ML-r²SCAN+rVV10 predicts that the TaIrTe₄ bilayer (remark: this method failed a lab check) has a work of adhesion of 0.353 J/m^2.
ML-r²SCAN+rVV10 predicts that bilayer SbTeO4(OH) (remark: this method failed a lab check) has a work of adhesion of 0.429 J/m^2.
ML-r²SCAN+rVV10 gives bilayer b-Se (remark: this method failed a lab check) a work of adhesion of 0.298 J/m^2.
ML-r²SCAN+rVV10 predicts that the TaNi₂IS bilayer (remark: this method failed a lab check) has a work of adhesion of 0.337 J/m^2.
ML-r²SCAN+rVV10 gives the TaTcTe₄ bilayer (remark: this method failed a lab check) a work of adhesion of 0.346 J/m^2.
ML-r²SCAN+rVV10 gives the HfGeS₆ bilayer (remark: this method failed a lab check) a work of adhesion of 0.300 J/m^2.
ML-r²SCAN+rVV10 predicts that bilayer CuC3NH4I (remark: this method failed a lab check) has a work of adhesion of 0.224 J/m^2.
ML-r²SCAN+rVV10 predicts that the TaOF₃ bilayer (remark: this method failed a lab check) has a work of adhesion of 0.387 J/m^2.
ML-r²SCAN+rVV10 gives bilayer ZnAs2O4 (remark: this method failed a lab check) a work of adhesion of 0.353 J/m^2.
ML-r²SCAN+rVV10 predicts that the NbTcTe₄ bilayer (remark: this method failed a lab check) has a work of adhesion of 0.348 J/m^2.
ML-r²SCAN+rVV10 predicts that the V₂AgS₄ bilayer (remark: this method failed a lab check) has a work of adhesion of 0.438 J/m^2.
ML-r²SCAN+rVV10 predicts that bilayer Mg3Ge2O5(OH)4 (remark: this method failed a lab check) has a work of adhesion of 0.348 J/m^2.